{"compound": "RbBe₄H₂₁B₄(001)", "space_group": "P4/nmm, tetragonal", "method": "ML-r2SCAN meta-GGA", "ionisation energy [eV]": 7.24}
{"compound": "Ti3Co4B2", "space_group": "Cmmm", "method": "ML-r2SCAN meta-GGA", "estimated band-gap energy [eV]": 0.00}